Estimated by a model fitted to DFT

| crystal | method | remark | result |
|---|---|---|---|
| Al(111)/RuB2(210) | ML-r²SCAN+rVV10 | this method has passed no lab check, and failed one on pairs that react | separation work 2.74 J/m2 |
| Pm-3m YbPd(110) on I-42d AgInSe2(110) | ML-r²SCAN+rVV10 | this method failed a lab check: work of separation | ideal work of separation (W_sep) 1.71 J/m2 |
| P4/nmm InBi(001) on Fm-3m VN(100) | ML-r²SCAN+rVV10 | - | ideal work of separation (W_sep) 0.65 J/m2 |
| hexagonal BaAg5(10-10) on top of hexagonal WC(10-10) | ML-r²SCAN+rVV10 | - | ideal work of separation (W_sep) 2.25 J/m2 |
| body-centered tetragonal In(101) on top of cubic LaPd3(110) | ML-r²SCAN+rVV10 | - | ideal work of separation (W_sep) 2.77 J/m2 |
| orthorhombic HfSi(210) on top of cubic HfN(100) | ML-r²SCAN+rVV10 | - | ideal work of separation (W_sep) 1.89 J/m2 |
| tetragonal MoSi2(101) on top of fcc Cu(100) | ML-r²SCAN+rVV10 | - | ideal work of separation (W_sep) 3.32 J/m2 |
| L12 ScRh3(100) on top of hexagonal Zn(0001) | ML-r²SCAN+rVV10 | - | ideal work of separation (W_sep) 3.68 J/m2 |
| orthorhombic TiSi(001) on top of Td-WTe2(001) | ML-r²SCAN+rVV10 | - | ideal work of separation (W_sep) 0.9 J/m2 |
| rock-salt HoN(100) on top of marcasite-type OsSb2(101) | ML-r²SCAN+rVV10 | - | ideal work of separation (W_sep) 1.44 J/m2 |
| orthorhombic CrB(021) on top of SiO2(101) [I-42d] | ML-r²SCAN+rVV10 | this method failed a lab check: work of separation | ideal work of separation (W_sep) 2.44 J/m2 |
| rhombohedral LaCuO3(11-20) on top of D022 NbGa3(112) | ML-r²SCAN+rVV10 | - | ideal work of separation (W_sep) 2.73 J/m2 |